Output of a DFT surrogate for known or invented materials

AcAu9Zn3 (C2/m), (001) surface
functional: ML-RPBE
H$_2$O adsorption energy (RPBE): -0.5 eV

titanium gallium iron selenide TiGa$_3$FeSe$_8$ (Immm)
functional: ML-r2SCAN meta-GGA
compression modulus: 44 GPa

GeWO4 (I41/a), neutral W vacancy, W-rich
functional: ML-r2SCAN meta-GGA
defect formation enthalpy ΔH$_f$: 5.0 eV

lanthanum ruthenium silicide La$_2$Ru$_{12}$Si$_7$ (P$\bar{6}$)
functional: ML-r2SCAN meta-GGA
formation enthalpy: -0.6 eV atom⁻¹

amorphous As$_{0.54}$Te$_{0.25}$Sb$_{0.12}$Sn$_{0.09}$
functional: ML-r²SCAN+rVV10
remark: a learned potential made the glass
formation energy E$_f$: 0.1 eV atom⁻¹

terbium magnesium nickel oxide TbMg$_2$NiO$_6$ (R3)
functional: ML-r²SCAN+U
remark: without LO-TO splitting
highest Γ-point phonon frequency: 667 cm⁻¹

potassium lead selenide K$_2$Pb$_2$Se$_3$ (C2/c)
functional: ML-r²SCAN+rVV10
effective hole mass: 0.8 mₑ

GeO$_2$(100) (rutile structure) covered by Zr(0001)
functional: ML-r²SCAN+rVV10
remark: this method failed a lab check
interfacial work of separation: 4.7 J/m2

WHfBaKTe$_6$ (F$\bar{4}$3m)
functional: ML-r²SCAN+rVV10, from the Fermi surface
mean plasma frequency: 2.3 eV

nickel magnesium tin selenide Ni$_2$MgSnSe$_4$ (I$\bar{4}$), Sn-on-Mg antisite
functional: ML-r²SCAN with HSE06 band edges
remark: further charges may be stable
ε(+1/0) − E$_v$: 0.7 eV

LuNi2Cu3 (R3m), (01-15) surface
functional: ML-r²SCAN+rVV10
γ$_{surf}$: 2.1 J/m2

rubidium calcium neptunium oxide Rb$_4$CaNp$_3$O$_{12}$ (Im$\bar{3}$m)
functional: ML-r2SCAN meta-GGA
electron effective mass m*: 3 mₑ

BaAg$_5$(0001) [P6/mmm]/K$_2$Pt(110) [Fm$\bar{3}$m]
functional: ML-r²SCAN+rVV10 with HSE06 band edges
remark: this method failed a lab check
n-type barrier height: 0.5 eV

amorphous Ge34Si9S34Se23
functional: ML-r²SCAN+D3
remark: a learned potential made the glass
predicted gap without tail states: 1.9 eV

largely disordered BaTl/ZrO$_2$ stack
functional: ML-r2SCAN meta-GGA
remark: a learned potential made the glass; this method failed a lab check
effective gate work function φ$_m$,eff: 3.5 eV

monolayer PdSe2 on TaN(100)
functional: ML-r²SCAN+rVV10
work per unit area to rigidly separate the interface: 3.7 J/m2

Sr$_3$V$_2$O$_8$(0001) [R$\bar{3}$m]/LaAlO$_3$(0001) [R$\bar{3}$c] stack
functional: ML-r²SCAN+rVV10 with HSE06 band edges
VBO (Sr$_3$V$_2$O$_8$ − LaAlO$_3$): 0.2 eV

Y$_2$O$_3$(110) (bixbyite type) covered by CuZn(110)
functional: ML-r²SCAN+rVV10 with HSE06 band edges
n-type barrier height: 2.4 eV

GeO$_2$(10$\bar{1}$1) [P3$_1$21]/SnS$_2$(0001) [P$\bar{3}$m1]
functional: ML-r²SCAN+rVV10
remark: this method failed a lab check
interfacial work of separation: 0.4 J/m2

Cu (Fm-3m), dilute Ti solute
functional: ML-r2SCAN meta-GGA
solution energy relative to the elemental solute: 0.3 eV

Lu$_{32}$Te$_{15}$Se$_{16}$S$_2$O$_{15}$ (Cc), neutral Lu monovacancy, Lu-rich regime
functional: ML-r2SCAN meta-GGA
defect formation enthalpy ΔH$_f$: 5.9 eV

francium magnesium sulfide Fr$_2$Mg$_3$S$_4$ (Ibam)
functional: ML-HSE06 hybrid DFT
predicted E$_g$: 4.1 eV

Nd$_{0.8}$Si$_{0.2}$O$_{1.6}$ deposited on monolayer MoTe$_2$
functional: ML-r²SCAN with hybrid band edges
remark: a learned potential made the glass; this method failed a lab check; 4f levels left out
conduction band offset (Nd$_{0.8}$Si$_{0.2}$O$_{1.6}$ relative to MoTe$_2$): 3.0 eV

NiAl(110) on Al2O3(100) (β-gallia structure)
functional: ML-r²SCAN+rVV10
remark: this method failed a lab check
interfacial work of separation: 0.5 J/m2